# Properties predicted by machine learning (not first-principles results)

| Crystal | Symmetry | Method | Estimated band gap Eg [eV] |
|---|---|---|---|
| CaRuBN | P4/nmm | ML-DFT-r2SCAN | 0.00 |
| trigonal RuCr2VSc5Lu5 | P3m1, No. 156 | ML-DFT-r2SCAN | 0.00 |
| monoclinic EuBO3 | P21/m, No. 11 | ML-DFT-r2SCAN | 0.30 |
| KAgSnF6 | P312 | ML-DFT-r2SCAN | 2.93 |
| rhombohedral W6Cu18Co9TiTa2 | R-3m, No. 166 | ML-DFT-r2SCAN | 0.00 |
| cubic Rh4CaSb12 | Im-3, No. 204 | ML-DFT-r2SCAN | 0.00 |
| triclinic Sn2CdBeP4 | P-1, No. 2 | ML-DFT-r2SCAN | 1.08 |
| monoclinic Cu2PtPd2Rh2 | C2/m, No. 12 | ML-DFT-r2SCAN | 0.00 |
| rhombohedral La4As3 | R-3m, No. 166 | ML-DFT-r2SCAN | 0.00 |
| tetragonal AlRe2CrC | I4/mcm, No. 140 | ML-DFT-r2SCAN | 0.00 |
| rhombohedral Zn2SrRb2H8 | R-3m, No. 166 | ML-DFT-r2SCAN | 4.31 |
| monoclinic PuLiCsO3 | P21/m, No. 11 | ML-DFT-r2SCAN | 0.83 |